# Output of a DFT surrogate

strontium copper tantalum oxide (Sr₂CuTaO₆) (space group C2/m, monoclinic) / ML-r2SCAN / κ_min: 1.14 W/m·K